| Formula | Functional | Remark | Work of separation [J/m²] |
|---|---|---|---|
| 2L-NiHI | ML-r2SCAN+rVV10 | this method failed a lab check | 0.262 |
| 2L-VBr<sub>2</sub> | ML-r2SCAN+rVV10 | this method failed a lab check | 0.205 |
| 2L-V<sub>2</sub>AgTe<sub>4</sub> | ML-r2SCAN+rVV10 | this method failed a lab check | 0.425 |
| 2L-Nb<sub>3</sub>RhSe<sub>8</sub> | ML-r2SCAN+rVV10 | this method failed a lab check | 0.356 |
| 2L-NiS<sub>3</sub> | ML-r2SCAN+rVV10 | this method failed a lab check | 0.402 |
| 2L-SnSeS | ML-r2SCAN+rVV10 | this method failed a lab check | 0.250 |
| bilayer Nb2PdTe6 | ML-r2SCAN+rVV10 | this method failed a lab check | 0.360 |
| 2L-Mg<sub>2</sub>PI<sub>2</sub> | ML-r2SCAN+rVV10 | this method failed a lab check | 0.216 |
| 2L-VO<sub>2</sub>Cl<sub>2</sub> | ML-r2SCAN+rVV10 | this method failed a lab check | 0.206 |
| 2L-Zr<sub>5</sub>P<sub>2</sub>S<sub>4</sub> | ML-r2SCAN+rVV10 | this method failed a lab check | 0.374 |
| bilayer Au5P2S4 | ML-r2SCAN+rVV10 | this method failed a lab check | 0.360 |
| 2L-Cu<sub>3</sub>Se<sub>2</sub>O<sub>6</sub>Cl<sub>2</sub> | ML-r2SCAN+rVV10 | this method failed a lab check | 0.270 |